Machine-learning estimates, not calculations

P6422 TaSi2(10-10) on P42/mnm MnF2(110)
functional: surrogate r2SCAN+rVV10
remark: this method failed a lab check: work of separation
work of separation: 1.51 J/m²